crystal  space group  system  theory  remark  result
PuOBr  P4/nmm  -  ML-r²SCAN+rVV10  -  formation energy -2.98 eV atom⁻¹
Rb2SnTe4  P21/m  Te on Sn's site, in the growth that favours it most  ML-r²SCAN+rVV10 with HSE06 band edges  further charges may be stable  formation energy (EF = Eg/2) 0.66 eV
Ba2Co(NbO4)2  P-1, No. 2  -  ML-HSE06 hybrid DFT  -  electronic dielectric constant 3.92
amorphous Y58As42 oxide  -  -  ML-r2SCAN meta-GGA  a learned potential made the glass  εs 14.2